Estimated by a model fitted to DFT

ML-predicted HSE06 run on monoclinic HfO2 (P21/c), nearest-neighbour configuration of the Mo-on-Hf substitution and Ca occupying one Hf site finished: binding energy (attraction positive) for Ca_Hf(-2) + Mo_Hf(0) → Ca_Hf–Mo_Hf(-2) = 0.14 eV